Surrogate-model predictions

When Cc Cu2GeS3(010) on F-43m BN(110) is calculated with ML-predicted r2SCAN+rVV10, the ideal work of separation is 0.81 J m⁻².
We ran ML-predicted r2SCAN+rVV10 on Ru(0001) [P6$_3$/mmc] on NiSb(10-11) [P6$_3$/mmc] and found that its ideal work of separation is 3.19 J m⁻².
When BaAu$_2$O$_4$(110) [I4$_1$/a] on SiO$_2$(101) [I-42d] is calculated with ML-predicted r2SCAN+rVV10, the ideal work of separation is 2.4 J m⁻².
We ran ML-predicted r2SCAN+rVV10 on ZrW$_2$(111) [Fd-3m] on TmTl(111) [Pm-3m] and found that its ideal work of separation is 3.8 J m⁻².
When HfO$_2$(001) [P4$_2$/nmc] on InI(010) [Cmcm] is calculated with ML-predicted r2SCAN+rVV10, the ideal work of separation is 0.33 J m⁻².
When Ti$_2$AlN(10-10) [P6$_3$/mmc] on Pt$_6$Si$_5$(001) [P2$_1$/m] is calculated with ML-predicted r2SCAN+rVV10, the ideal work of separation is 2.48 J m⁻².
When R-3m PtCoO2(01-12) on Pmmn Cu3Ge(100) is calculated with ML-predicted r2SCAN+rVV10, the ideal work of separation is 1.95 J m⁻².
When Pnma Pt2Ge3(100) on P42/mmc PtS(100) is calculated with ML-predicted r2SCAN+rVV10 (remark: this method failed a lab check: work of separation), the ideal work of separation is 2.67 J m⁻².
When KHgF$_3$(100) [Pm-3m] on GaN(10-10) [P6$_3$mc] is calculated with ML-predicted r2SCAN+rVV10, the ideal work of separation is 2.43 J m⁻².
We ran ML-predicted r2SCAN+rVV10 on Ni$_3$S$_2$(01-12) [R32] on RbHoO$_2$(10-11) [R-3m] (remark: this method failed a lab check: work of separation) and found that its ideal work of separation is 1.22 J m⁻².
We ran ML-predicted r2SCAN+rVV10 on Ti(10-10) [P6$_3$/mmc] on TaTe$_2$(20-1) [C2/m] and found that its ideal work of separation is 2.12 J m⁻².
When Cmcm TaB(010) on Fd-3m Fe3O4(110) is calculated with ML-predicted r2SCAN+rVV10, the ideal work of separation is 3.84 J m⁻².
We ran ML-predicted r2SCAN+rVV10 on Im-3m Cs(110) on P-3m1 ThCu2P2(0001) (remark: this method failed a lab check: work of separation) and found that its ideal work of separation is 0.83 J m⁻².
We ran ML-predicted r2SCAN+rVV10 on CaTiO$_3$(010) [Pnma] on ZnAl$_2$Se$_4$(100) [I-4] and found that its ideal work of separation is 0.4 J m⁻².
When Pnma Cs2S(100) on Pc Ag2ZnSiO4(010) is calculated with ML-predicted r2SCAN+rVV10, the ideal work of separation is 0.51 J m⁻².
We ran ML-predicted r2SCAN+rVV10 on Ir$_2$Si(100) [Pnma] on La$_2$O$_2$S(01-11) [P-3m1] (remark: this method failed a lab check: work of separation) and found that its ideal work of separation is 1.94 J m⁻².
We ran ML-predicted r2SCAN+rVV10 on CoSn(20-21) [P6/mmm] on Cu(111) [Fm-3m] and found that its ideal work of separation is 2.57 J m⁻².
We ran ML-predicted r2SCAN+rVV10 on Fm-3m Au(111) on Pm-3m Ni3Si(100) and found that its ideal work of separation is 3.5 J m⁻².
When P6/mmm ThNi2(0001) on Cmcm YGe(010) is calculated with ML-predicted r2SCAN+rVV10, the ideal work of separation is 3.29 J m⁻².
When Nb$_3$Ge(110) [Pm-3n] on Mg$_3$Nb$_6$O$_{11}$(11-20) [P-3m1] is calculated with ML-predicted r2SCAN+rVV10 (remark: this method failed a lab check: work of separation), the ideal work of separation is 2.89 J m⁻².
We ran ML-predicted r2SCAN+rVV10 on Fm-3m Ni(100) on P4/mbm Nb3Si2(100) and found that its ideal work of separation is 4.83 J m⁻².
When CrB$_4$(100) [Pnnm] on Ar(110) [Fm-3m] is calculated with ML-predicted r2SCAN+rVV10 (remark: this method failed a lab check: work of separation), the ideal work of separation is 0.21 J m⁻².
When Hf(10-10) [P6$_3$/mmc] on Ta$_3$Al$_2$C(100) [P4$_1$32] is calculated with ML-predicted r2SCAN+rVV10, the ideal work of separation is 4.79 J m⁻².
When ZrNi$_3$(10-10) [P6$_3$/mmc] on LuRh$_2$(100) [Fd-3m] is calculated with ML-predicted r2SCAN+rVV10, the ideal work of separation is 3.83 J m⁻².
When AlP(111)B [F-43m] on Mg$_2$Ge(111) [Fm-3m] is calculated with ML-predicted r2SCAN+rVV10, the ideal work of separation is 0.94 J m⁻².
We ran ML-predicted r2SCAN+rVV10 on InP(110) [F-43m] on Ge(100) [Fd-3m] and found that its ideal work of separation is 1.29 J m⁻².
When Cmce CoGe2(110) on P63mc AlN(11-20) is calculated with ML-predicted r2SCAN+rVV10 (remark: this method failed a lab check: work of separation), the ideal work of separation is 1.69 J m⁻².
We ran ML-predicted r2SCAN+rVV10 on Ni(100) [Fm-3m] on Si(100) [Fd-3m] (remark: this method failed a lab check: work of separation) and found that its ideal work of separation is 3.8 J m⁻².
When P63/mmc Ti2GaN(0001) on P6/mmm SrPd5(0001) is calculated with ML-predicted r2SCAN+rVV10, the ideal work of separation is 5.37 J m⁻².
When CuAu(110) [P4/mmm] on YSi$_2$(10-11) [P6/mmm] is calculated with ML-predicted r2SCAN+rVV10, the ideal work of separation is 2.46 J m⁻².
We ran ML-predicted r2SCAN+rVV10 on Ir(100) [Fm-3m] on ScB$_2$(11-20) [P6/mmm] and found that its ideal work of separation is 5.44 J m⁻².
We ran ML-predicted r2SCAN+rVV10 on R-3m TlBiTe2(0001) on P-3m1 Nd2O2Se(0001) and found that its ideal work of separation is 0.29 J m⁻².